Predictions of a model fitted to DFT for possibly hypothetical materials (not calculations):

Task: estimate the ML-r2SCAN+rVV10 result for C12H10Cl3N2Sb (space group No. 2).
Answer: hole eff. mass 5.2 m_0

Q: What does ML-r²SCAN give for Rb2MnY2S6 (space group No. 12)?
A: The hole eff. mass is 1.28 m_0.

Q: What does ML-r2SCAN+U give for RbB2LuO8 (space group No. 2)?
A: The hole eff. mass is 6.7 m_0.

Task: estimate the ML-r2SCAN+rVV10 result for BaSrPbSe4 (space group No. 40).
Answer: hole eff. mass 1.18 m_0

Task: estimate the ML-r2SCAN+U+rVV10 result for Na2La3TlSn3Cl18 (space group No. 166).
Answer: hole eff. mass 3.5 m_0

Task: estimate the ML-r2SCAN+rVV10 result for ZrSeTe (space group No. 132).
Answer: hole eff. mass 0.38 m_0

Task: estimate the ML-r²SCAN result for Rb4Sr2Mn3CdO8 (space group No. 2).
Answer: hole eff. mass 19.5 m_0

Task: estimate the ML-r²SCAN result for Mg2HgF6 (space group No. 38).
Answer: hole eff. mass 4.0 m_0

Q: What does ML-r2SCAN+U give for Fe2W2O9 (space group No. 119)?
A: The hole eff. mass is 3.4 m_0.

Q: What does ML-r2SCAN+rVV10 give for Ba4SbP3F28 (space group No. 18)?
A: The hole eff. mass is 19.9 m_0.

Q: What does ML-r2SCAN+rVV10 give for MgMoPd14F40 (space group No. 9)?
A: The hole eff. mass is 18.7 m_0.

Task: estimate the ML-r2SCAN+U result for Cs2MnU3O11 (space group No. 167).
Answer: hole eff. mass 4.5 m_0